Estimated by a model fitted to DFT

1. Sn(100) coating on NbSi₂(0001) (C40 type): surrogate r²SCAN+rVV10 (remark: this method has passed no lab check, and failed one on pairs that react) interfacial cleavage energy 1.86 J/m^2
2. P63/mcm Zr5Si3(0001) on Cmcm ScGe(001): surrogate r²SCAN+rVV10 work of separation (WoS) 2.43 J/m^2